| Formula | Symmetry | Case | Method | Remark | Result |
|---|---|---|---|---|---|
| Ba2Zn2P2O | No. 12 | - | ML-hybrid DFT (HSE06) | - | electronic contribution to the dielectric constant 7.36 |
| amorphous Si77Al17Y6 oxynitride with 24% N | - | - | ML-DFT (r2SCAN) | a learned potential made the glass | estimated E_gap (incl. tail states) 3.77 eV |
| Ba2SiSe4 | P21/m | N on Se's site | ML-r2SCAN+rVV10 with HSE06 band edges | further charges may be stable | acceptor level (0/-) above Ev 0.84 eV |
| Fe(110)/Ti-terminated Ti3AlC2(0001) interface | - | - | ML-r2SCAN+rVV10 | this method failed a lab check | work of separation 4.70 J/m² |
| a-Ta-Zr-Sr-Si-O (cation ratio Ta:Zr:Sr:Si = 65:14:15:6) | - | - | ML-r2SCAN+rVV10 | a learned potential made the glass | modulus of elasticity 87 GPa |
| Zn8Se4S3O | No. 62 | - | ML-DFT (r2SCAN) | - | shear elastic modulus 30.4 GPa |
| Sc2NbCo12Bi | No. 160 | - | ML-DFT (r2SCAN) | - | bulk modulus 150 GPa |
| SnOsF6 | No. 38 | - | ML-DFT (r2SCAN) | - | conduction-band effective mass 17.8 mₑ |
| Rb2Hg3Te2S3 | No. 123 | - | ML-r2SCAN+rVV10 | - | shear elastic modulus 11.3 GPa |
| a-Zr-K-Hf-B-O (cation ratio Zr:K:Hf:B = 47:27:18:8) | - | - | ML-r2SCAN+rVV10 | a learned potential made the glass | modulus of elasticity 82 GPa |
| Sr2Ir3PdGa4 | No. 115 | (111) facet | ML-RPBE | - | E_ads of OH (RPBE) -0.66 eV |
| Ca2SiO4 (dicalcium silicate) | No. 36 | (110) facet | ML-DFT (r2SCAN) | - | γ_surf 0.86 J/m² |
| ScNb4B6As2 | No. 187 | (10-15) facet | ML-DFT (r2SCAN) | - | γ_surf 2.30 J/m² |
| single-layer SnS2 supported on 1T-TaS2 | - | - | ML-r2SCAN+rVV10 | - | rigid work of separation 0.23 J/m² |
| interface of GaAs with Al0.6875In0.3125P (substrate: AlP(001)) | - | - | ML-HSE06 + spin-orbit coupling | this method failed a lab check | CBM of In0.3125Al0.6875P relative to GaAs -0.36 eV |
| Cu6TaO8Cl | No. 225 | - | ML-r2SCAN+U | - | estimated Eg 1.11 eV |
| Na21V3Co2Cl34 | No. 1 | - | ML-hybrid DFT (HSE06) | - | estimated Eg 2.77 eV |
| interface of Ga0.6875Al0.3125N with In0.25Al0.6875Ga0.0625N (substrate: GaN(0001)) | - | - | ML-HSE06 + spin-orbit coupling | this method failed a lab check | CBM of In0.25Al0.6875Ga0.0625N relative to Al0.3125Ga0.6875N -0.32 eV |
| Fm-3m SnF3(100) on F-43m AlP(110) | - | - | ML-r2SCAN+rVV10 with HSE06 band edges | - | VBM of SnF3 relative to AlP -1.91 eV |
| Mg6CdBi | P-6m2 | (0001) surface | ML-DFT (r2SCAN) | - | electron work function 3.73 eV |
| Ca5Sm3Al4O16 | No. 1 | - | ML-r2SCAN+rVV10 | - | ΔEf -3.41 eV/atom |
| HfZrO4(001) (P21) [ferroelectric hafnia (100)]/CdTe(110) (F-43m) interface | - | - | ML-r2SCAN+rVV10 with HSE06 band edges | - | VBM of HfZrO4 relative to CdTe -3.01 eV |
| MgHg2Se2S | No. 36 | - | ML-r2SCAN and r2SCAN+rVV10 | - | ε(0) 14.3 |
| a-Hf-Mg-Sr-O (cation ratio Hf:Mg:Sr = 48:34:18) | - | - | ML-r2SCAN+rVV10 | a learned potential made the glass | formation energy per atom -3.44 eV/atom |